Surrogate-model predictions

formula & functional & remark & result \\
\hline
film of orthorhombic Bi₂TeO₅(100) on rhombohedral KLaTe₂(112̄0) & estimated r2SCAN+rVV10 & - & ideal work of separation (W_sep) 0.58 J m-2 \\
WO₂(111) covered by AgMg(110) & estimated r2SCAN+rVV10 & this method has passed no lab check, and failed one on pairs that react & separation work 1.49 J m-2 \\
film of InSe(0001) (P6₃/mmc) on trigonal SrZn₂P₂(0001) & estimated r2SCAN+rVV10 & - & ideal work of separation (W_sep) 0.48 J m-2 \\
Pm-3m BaNbO3(110) on P-3m1 Sc2C(10-10) & estimated r2SCAN+rVV10 & - & ideal work of separation (W_sep) 1.99 J m-2 \\